Compound & Space group & Method & Electronic permittivity \\
\hline
V$_{4}$LiO$_{10}$ & Pm & ML-HSE06 & 4.80 \\